Rough figures, taken from calculations and perturbed at random.

The table lists the approximate r2SCAN+rVV10 work of separation per unit area for ZrTe3(001) on a SiO2(100) (I-42d) substrate (remark: this method failed a lab check: work of separation) as about 0.65 J/m^2.
In the approximate DFT (r2SCAN) description of F on O's site next to F on O's site in ZrSiO4 (I41/amd), the lowest calculated energy vs. the NN pair (charge +2, separation 4.92 Å) is -0.13 eV.
For the N-Ge pair (N_O–Ge_Ga) in β-gallium oxide (C2/m, no. 12), the approximate DFT (r2SCAN) lowest calculated energy vs. the NN pair (charge 0, separation 3.57 Å) is 0.5 eV.
This section concerns the GaAsP (18.75% P)–GaAsP (56.25% P) heterointerface grown on GaAs(110), whose conduction band offset ΔE_c (positive if lower in GaAs0.8125P0.1875) in approximate HSE06 + spin-orbit coupling is 0.3 eV.
With the approximate DFT (r2SCAN) functional, the lowest calculated energy vs. the NN pair (charge +1, separation 3.74 Å) for the Sn-P pair (Sn_Ga–P_N) in gallium nitride (GaN) works out to -0.23 eV.
The approximate DFT (r2SCAN) prediction for the dopant energy at the interface relative to that in bulk Si0.5Ge0.5 of B in place of Ge or Si at the interface of Si0.5Ge0.5 on Si(001) (0.84×10¹⁴ per cm²) (remark: the alloy is an ordered stand-in) is about 0.08 eV.
The approximate hybrid DFT (HSE06) data give the complex binding energy for Fermi energy at the conduction band edge (positive = bound) for the Mg-F pair (Mg_Ti–F_O) in anatase titanium dioxide (I41/amd, no. 141) as 0.5 eV.
Result for In0.25Ga0.75As on GaAs(001) with F incorporated interstitially at the interface (0.78×10¹⁴ per cm²), approximate DFT (r2SCAN) level, dopant energy at the interface relative to that in bulk GaAs: -0.19 eV.
For the Si-N pair (Si_La–N_O) in hexagonal lanthanum oxide (P-3m1, no. 164), the (+2/+3) thermodynamic transition level above the valence band edge at the approximate DFT (r2SCAN) level of theory is 1.25 eV.
Evaluating the dopant energy at the interface relative to that in bulk Si0.75Ge0.25 for interstitial Cu at the Si0.75Ge0.25/Si(110) interface (1.19×10¹⁴ per cm²) (remark: the alloy is an ordered stand-in) with approximate DFT (r2SCAN) gives -0.06 eV.
Approximate hybrid DFT (HSE06) three-dimensional migration energy for Va_O-mediated Cl_O diffusion in magnesium oxide (MgO) (triply positive): 2.21 eV.
Note on Na as an interstitial at the interface of GaAs on Ge(110) (1.46×10¹⁴ per cm²): segregation energy from bulk Ge with approximate hybrid DFT (HSE06) is about -0.13 eV.
For B on N's site next to Si on B's site in h-BN (P63/mmc), the approximate hybrid DFT (HSE06) complex binding energy for B_N^-1 + Si_B^+1 ⇌ (B_N-Si_B)^0 (positive = bound) is 1.55 eV.
For a system consisting of substitutional Mn on the Al, Ga or In site at the In0.5Al0.5As/In0.5Ga0.5As(001) heterointerface (1.44×10¹⁴ per cm²), the approximate DFT (r2SCAN) dopant energy at the interface relative to that in bulk In0.5Al0.5As is about -0.11 eV.
